Estimated by a model fitted to DFT

With surrogate HSE06 hybrid DFT, we obtain for Se on O's site next to W on Hf's site in HfO2 [Pca21] (remark: shallow levels aren't counted) a transition level above valence band (-1/-2) of 4.97 eV.

With ML-estimated HSE06 hybrid DFT, we obtain for Ga on Si's site next to Pd on C's site in 4H-SiC [P63mc] (remark: shallow levels aren't counted) a transition level above valence band (+3/+2) of 0.15 eV.